Estimates, from a fitted model

# ML-estimated bulk modulus [GPa]; ML-estimated room-temperature thermal conductivity [W/(m K)]
Cl6H8N2P is 9.7 1.12
R-3 O9S4 is 7.4 2.71
P3Ta2 is 176 8.1
Ge3PdYb is 88 17.9
Sr2.7Ba0.3Pd2O7 is 117 1.92
Cl3Dy3MoO6 is 98 1.66
CSnTa2 is 205 30.8
O6Sn5 is 36.9 4.77
In0.9Bi0.1 is 40.1 22.1
Pb0.6Ba0.4F2 is 48.7 0.99
platinum hydride (PtH) is 215 45.2
P63/mmc F3P is 4.62 1.80
ErMnSi is 103 3.69
HfOPPr is 132 7.5
Fm-3m Cu0.85Ni0.15 is 148 203
Ca2NiO2Cu2S2 is 77 2.36